Estimates, from a fitted model

ML-estimated lattice parameter a [Å]:
C2Mn3BO8 (Fd-3m), 9.54
Cs3O6P2 (R-3, No. 148), 9.32
GaLuO4Zn (R-3m, No. 166), 3.473
In2Cl (P4/nmm), 5.243
Mg1.9Zn0.1Si (Fm-3m, No. 225), 7.24
Cl2In2O5Sr3 (I4/mmm, No. 139), 4.075
Co2FeO4Yb (P-3m1, No. 164), 3.959
BO2Sc2 (I4/mmm, No. 139), 3.811
Zn0.17ZrS0.2Se1.8 (P-3m1, No. 164), 6.99
Au3Ge7Mg (R-3c, No. 167), 7.58
CuCr1.89Ti0.11Se4 (Fd-3m, No. 227), 10.76
Zn0.94Mn0.06S (P63mc, No. 186), 4.043
AgMn2Pt4Ti (F-43m, No. 216), 4.548
ErEuN7Si4 (P63mc, No. 186), 6.225
HgS0.43Se0.57 (Fm-3m, No. 225), 6.63
Ba0.64Sr2.36V2O8 (R-3m, No. 166), 5.961
YbNi2B2Rh (I4/mmm), 5.558
Cs3ErO8V2 (P-3m1, No. 164), 6.091
C4FeHgN4Se4 (I-4, No. 82), 11.26
Ba0.83K0.17Fe2P2 (I4/mmm, No. 139), 3.930
CeRh4Si2 (I4/mmm, No. 139), 5.814
Ni0.6Li1.34In1.53Ag0.53 (F-43m, No. 216), 7.80
B9Cr5O5 (P4/n, No. 85), 4.219
BaNa3O2 (P42/mnm, No. 136), 5.520
CeIn2O (P4/nmm, No. 129), 4.164
Tl9Y0.97Er0.03Te6 (I4/m, No. 87), 9.48
FeMn0.49Ni0.21CoO4 (Fd-3m, No. 227), 8.43
RhSi4 (P3c1, No. 158), 6.97
AgBO2 (R-3c, No. 167), 8.80
Sm2SnSr2 (P4/mbm, No. 127), 8.37
OPSmW (P4/nmm, No. 129), 3.966
BaFeO4Pr (I4/mmm, No. 139), 4.071